Surrogate-model predictions

crystal, functional, remark, work of separation [J m⁻²]
Pt(001) on CoSi(110) (FeSi structure), ML-estimated r2SCAN+rVV10, "this method has passed no lab check, and failed one on pairs that react", 4.2
TaSb2(20-1)/HfSi(001), ML-estimated r2SCAN+rVV10, -, 1.6
R-3m Sb(0001) on Pm-3m ZrRh3(111), ML-estimated r2SCAN+rVV10, -, 2.13
Ba3SiO5(110)/LaNbO4(010), ML-estimated r2SCAN+rVV10, -, 1.53
HfMo2(100)/MgGeN2(010), ML-estimated r2SCAN+rVV10, this method failed a lab check: work of separation, 3.65
Fm-3m TaC(100) on Cmcm Zr3AlN(010), ML-estimated r2SCAN+rVV10, -, 3.45
Im-3m Na(110) on Fd-3m Bi2Sn2O7(110), ML-estimated r2SCAN+rVV10, this method failed a lab check: work of separation, 1.51
Ti(0001)/N-terminated antiperovskite-structured Ti3AlN(111), ML-estimated r2SCAN+rVV10, "this method has passed no lab check, and failed one on pairs that react", 4.52
Pnnm NiSb2(101) on Pa-3 MgSe2(110), ML-estimated r2SCAN+rVV10, this method failed a lab check: work of separation, 0.71
InSb(110)/GaP(110), ML-estimated r2SCAN+rVV10, -, 0.87
Ta3B2(100)/CdSnAs2(101), ML-estimated r2SCAN+rVV10, this method failed a lab check: work of separation, 2.59
Fm-3m K2PdCl6(111) on Cmcm BaPdS2(010), ML-estimated r2SCAN+rVV10, -, 0.67
PtGe2(110)/CaZrO3(010), ML-estimated r2SCAN+rVV10, this method failed a lab check: work of separation, 0.86
PdSb2(100)/Pd3Sn(100), ML-estimated r2SCAN+rVV10, -, 2.66
Ca2SiO4(100)/MgO(100), ML-estimated r2SCAN+rVV10, -, 0.69
LiPd(10-11)/ZrSiSe(001), ML-estimated r2SCAN+rVV10, -, 1.27
In(001)/Nb5B6(010), ML-estimated r2SCAN+rVV10, -, 3.44
PrH2(110)/CdGeAs2(100), ML-estimated r2SCAN+rVV10, this method failed a lab check: work of separation, 1.56
NbP(001)/MoSe2(0001), ML-estimated r2SCAN+rVV10, this method failed a lab check: work of separation, 1.63
TaS3(10-1)/TiTe2(0001), ML-estimated r2SCAN+rVV10, -, 0.23
AuBr(001)/cubic SrZrO3(100), ML-estimated r2SCAN+rVV10, -, 0.34
K2S(110)/ferroelectric orthorhombic HfO2(100), ML-estimated r2SCAN+rVV10, -, 0.88
Pmmn CuTe(001) on Pnma InSbS3(001), ML-estimated r2SCAN+rVV10, this method failed a lab check: work of separation, 0.27
RbErO2(0001)/CaF2(111), ML-estimated r2SCAN+rVV10, -, 0.17
PdAs2(110)/As2Se3(010), ML-estimated r2SCAN+rVV10, this method failed a lab check: work of separation, 0.53
P63/mmc Hf(10-10) on Fm-3m CaS(100), ML-estimated r2SCAN+rVV10, this method failed a lab check: work of separation, 1.2
YCo5(10-10)/Sb2Te(0001), ML-estimated r2SCAN+rVV10, -, 1.92
PrOCl(001)/PbClF(001), ML-estimated r2SCAN+rVV10, -, 0.63
HfSi(110)/LaNi2(100), ML-estimated r2SCAN+rVV10, -, 3.21
Pd2Ge(11-21)/V2GaC(0001), ML-estimated r2SCAN+rVV10, -, 4.3
I-4 Ni3P(110) on Pm-3m Mg3NF3(100), ML-estimated r2SCAN+rVV10, this method failed a lab check: work of separation, 1.44
NiSb(0001)/WC(11-20), ML-estimated r2SCAN+rVV10, -, 4.29